# Output of a DFT surrogate for known or invented materials

CoPdIn (P3m1)
functional: ML-r²SCAN
interband ε2 (5 eV): 7.21

rhombohedral RbSmO$_2$(10-14) covered by orthorhombic NiB(010)
functional: ML-r²SCAN+rVV10
interface dipole: 2.77 eV